Values estimated by a neural network (not simulated directly).

We ran ML-HSE on the (11-20) surface of K8Sb2Se [P3m1] (from the bulk band edges) and found that its E_vac − E_VBM is 2.3 eV. When the (131) surface of Tl2TeO6 [Cmce] (from the bulk band edges) is calculated with ML-HSE, the E_vac − E_VBM is 8.2 eV. We ran ML-r²SCAN+rVV10 on the (130) surface of BiSeS [Cmc21] (from the bulk band edges) and found that its E_vac − E_VBM is 5.3 eV. When the (121) surface of KNpTaO6 (potassium neptunium tantalum oxide) [Imma, orthorhombic] (from the bulk band edges) is calculated with ML-r²SCAN, the E_vac − E_VBM is 6.1 eV. When the (101) surface of Mg3CdCuO5 (magnesium cadmium copper oxide) [C2/m, monoclinic] (from the bulk band edges) is calculated with ML-r²SCAN, the E_vac − E_VBM is 4.2 eV. We ran ML-r²SCAN on perovskite praseodymium orthogallate(110) surface (from the bulk band edges) (remark: 4f levels left out) and found that its E_vac − E_VBM is 6.6 eV. We ran ML-HSE on Rb15Cd2Sn5AsP12(11-20) surface [R3m, rhombohedral] (from the bulk band edges) and found that its E_vac − E_VBM is 2.5 eV. When Ba(P3)2(001) surface [P2_1/m, monoclinic] (from the bulk band edges) is calculated with ML-r²SCAN, the E_vac − E_VBM is 4.0 eV. We ran ML-r²SCAN on the (101) surface of Li2PdF6 [P42/mnm] (from the bulk band edges) and found that its E_vac − E_VBM is 9.2 eV. We ran ML-HSE on the (111) surface of AlO(OH) (aluminium oxide hydroxide) [Pca2_1, orthorhombic] (from the bulk band edges) and found that its E_vac − E_VBM is 7.8 eV. When the (011) surface of BaMgIn2H10 (barium magnesium indium hydride) [P1, triclinic] (from the bulk band edges) is calculated with ML-HSE, the E_vac − E_VBM is 6.6 eV. We ran ML-HSE on Sn6GeO8(311) surface [F-43m, cubic] (from the bulk band edges) and found that its E_vac − E_VBM is 5.4 eV. When the (0001) surface of Ba6Y2Mo3O18 (barium yttrium molybdenum oxide) [R-3m, rhombohedral] (from the bulk band edges) is calculated with ML-r²SCAN, the E_vac − E_VBM is 4.9 eV. When the (011) surface of MnSnO3 (manganese metastannate) [P2_1/m, monoclinic] (from the bulk band edges) is calculated with ML-HSE, the E_vac − E_VBM is 6.4 eV. We ran ML-r²SCAN on the (010) surface of Al3F11 (aluminum fluoride) [C2/c, monoclinic] (from the bulk band edges) and found that its E_vac − E_VBM is 11.3 eV. When RbInPO4·H2O(110) surface [Pmn2_1, orthorhombic] (from the bulk band edges) is calculated with ML-HSE, the E_vac − E_VBM is 6.4 eV. We ran ML-r²SCAN+rVV10 on the (20-1) surface of Ba2VSe4 (barium vanadium selenide) [P2_1/m, monoclinic] (from the bulk band edges) and found that its E_vac − E_VBM is 3.5 eV. We ran ML-HSE on the (11-1) surface of Ca2AcSbO6 [P21/c] (from the bulk band edges) and found that its E_vac − E_VBM is 5.6 eV. When the (130) surface of GaF3 (gallium(III) fluoride) [Cmcm, orthorhombic] (from the bulk band edges) is calculated with ML-r²SCAN, the E_vac − E_VBM is 11.7 eV. We ran ML-HSE on the (0001) surface of Sr2ThAs2Se [P-3m1] (from the bulk band edges) and found that its E_vac − E_VBM is 4.2 eV. When SrSiP2(001) surface [I-42d, tetragonal] (from the bulk band edges) is calculated with ML-HSE, the E_vac − E_VBM is 5.1 eV. When the (11-20) surface of Y2AgAuSe4 [P-6m2] (from the bulk band edges) is calculated with ML-HSE, the E_vac − E_VBM is 5.7 eV. When the (10-14) surface of SrSc2In2O7 (strontium scandium indium oxide) [R-3, rhombohedral] (from the bulk band edges) is calculated with ML-HSE, the E_vac − E_VBM is 6.5 eV. When the (021) surface of SrNd2Ga2O7 (strontium neodymium gallium oxide) [P2_1/c, monoclinic] (from the bulk band edges) is calculated with ML-HSE (remark: 4f levels left out), the E_vac − E_VBM is 6.6 eV. When the (011) surface of BaSn2Sb8Te6S2 [Pmc21] (from the bulk band edges) is calculated with ML-r²SCAN, the E_vac − E_VBM is 4.7 eV. When the (100) surface of Pb6O4(ScO3)(NO3) [Pmmn, orthorhombic] (from the bulk band edges) is calculated with ML-r²SCAN+rVV10, the E_vac − E_VBM is 5.7 eV. When the (10-1) surface of Li2Sr4(O2)5 [P-1] (from the bulk band edges) is calculated with ML-r²SCAN, the E_vac − E_VBM is 4.2 eV. We ran ML-HSE on the (101) surface of SrCu2(MnO3)2Cl2 [P21] (from the bulk band edges) and found that its E_vac − E_VBM is 7.0 eV. We ran ML-HSE on the (111) surface of Fe4O3(AsO4)2 [P-1] (from the bulk band edges) and found that its E_vac − E_VBM is 8.4 eV. We ran ML-r²SCAN on the (210) surface of ZnSO3 [P4/mmm] (from the bulk band edges) and found that its E_vac − E_VBM is 7.0 eV. When the (001) surface of ScTaFe3H2O9 [C2/c] (from the bulk band edges) is calculated with ML-r²SCAN+U, the E_vac − E_VBM is 5.0 eV. We ran ML-r²SCAN on βII-lithium zinc orthosilicate(010) surface (from the bulk band edges) and found that its E_vac − E_VBM is 6.4 eV.